| compound | theory | remark | hole barrier [eV] |
|---|---|---|---|
| ZrSi2(010)/Ba2ZrO4(001) interface, lattice match 2 | ML-r²SCAN+rVV10 with HSE06 band edges | this method failed a lab check | 4.0 |
| Pm-3m NdZn(110) on F-43m BeTe(110) | ML-r²SCAN+rVV10 with HSE06 band edges | this method failed a lab check; 4f levels left out | 1.3 |
| YCo5(0001)/MgTe(11-20) interface | ML-r²SCAN+rVV10 with HSE06 band edges | this method failed a lab check | 2.0 |
| Ti3AlC(100)/PdSe2(001) interface | ML-r²SCAN+rVV10 with HSE06 band edges | this method failed a lab check | 0.3 |